Surrogate-model predictions

Crystal  Method  Remark  Result
MgI2(0001)/CoF2(101) interface  ML-r2SCAN+rVV10  -  work of separation (WoS) 0.27 J m-2
PtGe2(010)/VB2(10-12) interface  ML-r2SCAN+rVV10  -  work of separation (WoS) 3.48 J m-2
Co3O4(110)/LiZnP(110) interface  ML-r2SCAN+rVV10  -  work of separation (WoS) 1.76 J m-2
Hf5Te4(110)/cubic GeTe(100) interface  ML-r2SCAN+rVV10  this method failed a lab check: work of separation  work of separation (WoS) 0.77 J m-2
Pt3Si(110)/Cd(10-10) interface  ML-r2SCAN+rVV10  -  work of separation (WoS) 2.46 J m-2
NbGa3(001)/Ta3AlC2(0001) interface  ML-r2SCAN+rVV10  -  work of separation (WoS) 4.6 J m-2
cubic C(110)/Gd2Ti2O7(110) interface  ML-r2SCAN+rVV10  -  work of separation (WoS) 1.3 J m-2
perovskite CaSnO3(100)/AlAs(110) interface  ML-r2SCAN+rVV10  -  work of separation (WoS) 1.98 J m-2
Ni(001) on AlF3(11−20) (rhombohedral trifluoride structure)  ML-r2SCAN+rVV10  this method failed a lab check: a work of adhesion's change between two substrates  interfacial cleavage energy 0.4 J m-2
Pm-3m LuMg(100) on Cmcm ZrGe2(010)  ML-r2SCAN+rVV10  -  work of separation (WoS) 3.67 J m-2
TiB2(10-12)/Li3TaO4(001) interface  ML-r2SCAN+rVV10  this method failed a lab check: work of separation  work of separation (WoS) 2.12 J m-2
Pmmn Ag3Sn(001) on P-3m1 Sm2O2Se(01-11)  ML-r2SCAN+rVV10  this method failed a lab check: work of separation  work of separation (WoS) 0.66 J m-2
Mo2N(101)/As2O5(100) interface  ML-r2SCAN+rVV10  this method failed a lab check: work of separation  work of separation (WoS) 4.21 J m-2
Ir(111)/TiGe2(010) interface  ML-r2SCAN+rVV10  -  work of separation (WoS) 4.05 J m-2
β-W(111)/Ta2GaC(0001) interface  ML-r2SCAN+rVV10  -  work of separation (WoS) 5.56 J m-2
Cmcm FeAl6(001) on P42/mnm TiO2(110)  ML-r2SCAN+rVV10  this method failed a lab check: work of separation  work of separation (WoS) 1.65 J m-2